These calculated values have been blurred a little, so none is exact.

For the AlN/GaN(0001) heterojunction with an interfacial Sb_N defect (0.71×10¹⁴/cm²), the E$_{seg}$ (relative to bulk AlN) at the approximate r2SCAN level of theory is about -1.88 eV.
Approximate HSE06 | a $\mathrm{Li_{Mg}}$-$\mathrm{V_{Mg}}$ pair in magnesium oxide | complex binding energy (positive means attraction) for ($\mathrm{Li_{Mg}}$–$\mathrm{V_{Mg}}$)$^{×}$ from $\mathrm{Li_{Mg}}^{×}$ + $\mathrm{V_{Mg}}^{×}$ | about 1.3 eV
Approximate HSE06 | a $\mathrm{S_{O}}$-$\mathrm{Li_{i}}$ pair in beta-gallium oxide | complex binding energy (positive means attraction) for neutral pair from neutral constituents | -0.3 eV
Within approximate r²SCAN+rVV10 with HSE06 band edges, the E$_{c}$(top layer) - E$_{c}$(bottom layer) for MoSeS on BiOBr comes to 0.4 eV.
Going by approximate HSE06, the metastable (0/−1) level's depth below the conduction band minimum for Li on Zn's site next to a vacancy of Se in zinc-blende ZnSe (F-43m) should be 1.54 eV.
Evaluating the shift in band alignment of In$_{0.25}$Ga$_{0.75}$As with respect to GaAs for the In$_{0.25}$Ga$_{0.75}$As/GaAs(001) heterojunction with an interfacial Bi_As defect (0.78×10¹⁴/cm²) with approximate r2SCAN gives about 0.0 eV.
The short answer is that the approximate HSE06 migration barrier height along [0 1 0] for Ga interstitial migration in θ-alumina (q=+3) is about 1.08 eV.
Entry for the junction between InGaP (In fraction 0.25) and InGaAs (In fraction 0.125) on In$_{0.1875}$Al$_{0.8125}$P(001): approximate HSE06 with spin–orbit coupling E$_{c}$(second layer) - E$_{c}$(first layer) = about -0.3 eV.
Based on approximate r2SCAN, the complex binding energy (positive means attraction) for ($\mathrm{Al_{Si}}$–$\mathrm{Fe_{i}}$)$^{×}$ from $\mathrm{Al_{Si}}$′ + $\mathrm{Fe_{i}}^{•}$ for a $\mathrm{Al_{Si}}$-$\mathrm{Fe_{i}}$ pair in silicon is estimated at 1.1 eV.
The approximate r²SCAN+rVV10 with HSE06 band edges number for the E$_{v}$(film) - E$_{v}$(substrate) of the BaAu$_{2}$P$_{4}$(001) [Fddd]/LaAlO$_{3}$(110) [Pm-3m] heterojunction is 2.75 eV.
For a $\mathrm{Nb_{Zr}}$-$\mathrm{F_{i}}$ pair in monoclinic zirconia (P2$_{1}$/c) (remark: Nb_Zr–F_i can rearrange into a lower defect), we find the approximate r2SCAN acceptor ionization energy (0/−1) to be 3.56 eV.
Within approximate r2SCAN, the metastable (+1/0) level relative to the valence band maximum for a $\mathrm{V_{O}}$-$\mathrm{V_{O}}$ pair in zinc oxide comes to 0.6 eV.
If approximate r2SCAN is used for a-Al$_{2}$O$_{3}$ covered by crystalline W$_{3}$TaC$_{4}$, interfacial oxygen 4.5 nm⁻² (remark: a learned potential made the glass), the resulting W$_{sep}$ (unrelaxed) is 2.62 J m-2.
Density functional theory with approximate r2SCAN puts the (−1/−2) level relative to the valence band maximum for a $\mathrm{Li_{Al}}$-$\mathrm{Li_{Al}}$ pair in aluminum nitride (remark: Li_Al–Li_Al can rearrange into a lower defect) at about 1.3 eV.
For the complex binding energy (positive means attraction) for neutral pair from neutral constituents of Sc on Hf's site next to interstitial Cu in monoclinic HfO2 (P21/c), approximate HSE06 yields 5.05 eV.
Turning to the LaOBr(001) [P4/nmm]/PbClF(001) [P4/nmm] heterojunction, the approximate r²SCAN+rVV10 with HSE06 band edges E$_{v}$(film) - E$_{v}$(substrate) amounts to 0.10 eV.
